Surrogate-model predictions

surrogate HSE06 run on cubic indium oxide, N-on-O substitution adjacent to an Y-on-In substitution (NO–YIn) finished: pair binding energy (N_O[0] + Y_In[0] -> (N_O-Y_In)[0], energy cost of separating the pair) = -0.2 eV
ML-estimated HSE06 run on wurtzite ZnO [P63mc], Sn on Zn's site next to interstitial Cr finished: pair binding energy (Sn_Zn[2+] + Crᵢ[2+] -> (Sn_Zn-Crᵢ)[4+], energy cost of separating the pair) = -1.71 eV
estimated HSE06 run on rock-salt magnesium oxide, S-on-O substitution adjacent to an O vacancy (SO–VO) finished: pair binding energy (neutral pair from neutral constituents, energy cost of separating the pair) = 0.2 eV
ML-HSE06 run on monoclinic hafnium oxide, Ca-on-Hf substitution adjacent to Ni at an interstitial site (Ca_Hf–Niᵢ) finished: pair binding energy (Ca_Hf[2−] + Niᵢ[3+] -> (Ca_Hf-Niᵢ)[+], energy cost of separating the pair) = 2.15 eV
estimated HSE06 run on corundum (alumina), Ca-on-Al substitution adjacent to Co at an interstitial site (Ca_Al–Coᵢ) finished: pair binding energy (EF at the CBM, energy cost of separating the pair) = 0.16 eV
ML-estimated HSE06 run on BN [F-43m], Si on B's site next to interstitial Cu finished: pair binding energy (Si_B[+] + Cuᵢ[+] -> (Si_B-Cuᵢ)[2+], energy cost of separating the pair) = -0.55 eV
ML-estimated HSE06 run on β-Ga2O3 [C2/m], vacancy of Ga next to a vacancy of Ga finished: pair binding energy (V_Ga[3−] + V_Ga[3−] -> (V_Ga-V_Ga)[6−], energy cost of separating the pair) = -1.83 eV
surrogate HSE06 run on diamond cubic silicon [No. 227], substitutional In impurity adjacent to a substitutional Pd impurity (InSi–PdSi) finished: pair binding energy (EF at the VBM, energy cost of separating the pair) = 1.26 eV